{"compound": "a-Se-Sr-Al (43 at.% Sr and 11 at.% Al, balance Se)", "method": "ML-r²SCAN with HSE06's shift", "remark": "a learned potential made the glass; this method failed a lab check", "predicted Tauc optical gap [eV]": 2.64}
{"compound": "amorphous yttrium hafnium lanthanum silicon oxide (Hf/(Y+Hf+La+Si) = 0.3, La/(Y+Hf+La+Si) = 0.19, Si/(Y+Hf+La+Si) = 0.16)", "method": "ML-r²SCAN with HSE06's shift", "remark": "a learned potential made the glass; this method failed a lab check", "predicted Tauc optical gap [eV]": 5.66}
{"compound": "amorphous hafnium niobium magnesium aluminum oxide (Nb/(Hf+Nb+Mg+Al) = 0.35, Mg/(Hf+Nb+Mg+Al) = 0.1, Al/(Hf+Nb+Mg+Al) = 0.05)", "method": "ML-r²SCAN with HSE06's shift", "remark": "a learned potential made the glass; this method failed a lab check", "predicted Tauc optical gap [eV]": 4.38}
{"compound": "amorphous Hf54Zr25Sn21 oxide", "method": "ML-r²SCAN with HSE06's shift", "remark": "a learned potential made the glass; this method failed a lab check", "predicted Tauc optical gap [eV]": 4.69}
{"compound": "a-HfMgON (23.7 at.% Hf, 20.2 at.% Mg, 33.1 at.% O and 23 at.% N)", "method": "ML-r²SCAN with HSE06's shift", "remark": "a learned potential made the glass; this method failed a lab check", "predicted Tauc optical gap [eV]": 3.59}
{"compound": "a-S-Ta-Zr-Te (22 at.% Ta, 21 at.% Zr and 17 at.% Te, balance S)", "method": "ML-r²SCAN with HSE06's shift", "remark": "a learned potential made the glass; this method failed a lab check", "predicted Tauc optical gap [eV]": 2.08}
{"compound": "amorphous aluminum silicon hafnium oxide (Si/(Al+Si+Hf) = 0.24, Hf/(Al+Si+Hf) = 0.23)", "method": "ML-r²SCAN with HSE06's shift", "remark": "a learned potential made the glass; this method failed a lab check", "predicted Tauc optical gap [eV]": 6.04}
{"compound": "amorphous aluminum zirconium hafnium silicon oxide (Zr/(Al+Zr+Hf+Si) = 0.19, Hf/(Al+Zr+Hf+Si) = 0.17, Si/(Al+Zr+Hf+Si) = 0.1)", "method": "ML-r²SCAN with HSE06's shift", "remark": "a learned potential made the glass; this method failed a lab check", "predicted Tauc optical gap [eV]": 5.60}
{"compound": "a-Hf-Zr-Si-O (cation ratio Hf:Zr:Si = 74:16:10)", "method": "ML-r²SCAN with HSE06's shift", "remark": "a learned potential made the glass; this method failed a lab check", "predicted Tauc optical gap [eV]": 5.42}
{"compound": "amorphous titanium aluminum lanthanum oxide (Al/(Ti+Al+La) = 0.35, La/(Ti+Al+La) = 0.28)", "method": "ML-r²SCAN with HSE06's shift", "remark": "a learned potential made the glass; this method failed a lab check", "predicted Tauc optical gap [eV]": 4.53}
{"compound": "a-YZnON (36.9 at.% Y, 14.4 at.% Zn, 6.8 at.% O and 41.9 at.% N)", "method": "ML-r²SCAN with HSE06's shift", "remark": "a learned potential made the glass; this method failed a lab check", "predicted Tauc optical gap [eV]": 2.57}
{"compound": "amorphous zinc silicon hafnium gallium oxide (Si/(Zn+Si+Hf+Ga) = 0.28, Hf/(Zn+Si+Hf+Ga) = 0.26, Ga/(Zn+Si+Hf+Ga) = 0.09)", "method": "ML-r²SCAN with HSE06's shift", "remark": "a learned potential made the glass; this method failed a lab check", "predicted Tauc optical gap [eV]": 4.64}
{"compound": "a-Ti-Si-O (cation ratio Ti:Si = 73:27)", "method": "ML-r²SCAN with HSE06's shift", "remark": "a learned potential made the glass; this method failed a lab check", "predicted Tauc optical gap [eV]": 4.22}
{"compound": "amorphous Ni38Ta32P30 oxide", "method": "ML-r²SCAN with HSE06's shift", "remark": "a learned potential made the glass; this method failed a lab check", "predicted Tauc optical gap [eV]": 4.87}
{"compound": "amorphous Ge56Si11Se33", "method": "ML-r²SCAN with HSE06's shift", "remark": "a learned potential made the glass; this method failed a lab check", "predicted Tauc optical gap [eV]": 0.70}
{"compound": "amorphous tantalum bismuth oxide (Ta0.84Bi0.16O2.34)", "method": "ML-r²SCAN with HSE06's shift", "remark": "a learned potential made the glass; this method failed a lab check", "predicted Tauc optical gap [eV]": 4.44}
{"compound": "amorphous Zr53Au37Nb10 oxide", "method": "ML-r²SCAN with HSE06's shift", "remark": "a learned potential made the glass; this method failed a lab check", "predicted Tauc optical gap [eV]": 3.74}
{"compound": "amorphous hafnium niobium oxide (Hf0.87Nb0.13O2.065)", "method": "ML-r²SCAN with HSE06's shift", "remark": "a learned potential made the glass; this method failed a lab check", "predicted Tauc optical gap [eV]": 4.45}
{"compound": "a-SiZrON (29.7 at.% Si, 7 at.% Zr, 43.7 at.% O and 19.7 at.% N)", "method": "ML-r²SCAN with HSE06's shift", "remark": "a learned potential made the glass; this method failed a lab check", "predicted Tauc optical gap [eV]": 4.10}
{"compound": "amorphous hafnium strontium tantalum oxide (Sr/(Hf+Sr+Ta) = 0.25, Ta/(Hf+Sr+Ta) = 0.12)", "method": "ML-r²SCAN with HSE06's shift", "remark": "a learned potential made the glass; this method failed a lab check", "predicted Tauc optical gap [eV]": 5.30}
{"compound": "Ga-Sc-As metallic glass (35 at.% Sc and 28 at.% As, balance Ga)", "method": "ML-r²SCAN with HSE06's shift", "remark": "a learned potential made the glass; this method failed a lab check", "predicted Tauc optical gap [eV]": 2.09}
{"compound": "amorphous niobium germanium oxide (Ge/(Nb+Ge) = 0.39)", "method": "ML-r²SCAN with HSE06's shift", "remark": "a learned potential made the glass; this method failed a lab check", "predicted Tauc optical gap [eV]": 4.47}
{"compound": "amorphous tin lanthanum tungsten aluminum oxide (La/(Sn+La+W+Al) = 0.32, W/(Sn+La+W+Al) = 0.2, Al/(Sn+La+W+Al) = 0.12)", "method": "ML-r²SCAN with HSE06's shift", "remark": "a learned potential made the glass; this method failed a lab check", "predicted Tauc optical gap [eV]": 4.13}
{"compound": "a-Lu-La-Y-O (cation ratio Lu:La:Y = 54:26:20)", "method": "ML-r²SCAN with HSE06's shift", "remark": "a learned potential made the glass; this method failed a lab check", "predicted Tauc optical gap [eV]": 5.10}